Surrogate-model predictions

{"formula": "ZrO2", "case": "interstitial W atoms in charge state +2, tetragonal", "xc": "estimated r2SCAN", "energy barrier for diffusion (excluding formation) [eV]": 2.16}
{"formula": "SrTiO3", "sg": "I4/mcm", "case": "interstitial In diffusion, tetragonal, charge +1", "xc": "ML-predicted r2SCAN", "hopping barrier for long-range diffusion [eV]": 1.11}